Estimates for ideal, clean interfaces

| Compound | Functional | Remark | Work of separation [J m⁻²] |
|---|---|---|---|
| Zr5Si3(10-10) on a LaCrO3(100) substrate | surrogate r²SCAN+rVV10 | this method failed a lab check: work of separation | 3.4 |
| TiH2(101) on a LaRu2(111) substrate | surrogate r²SCAN+rVV10 | - | 2 |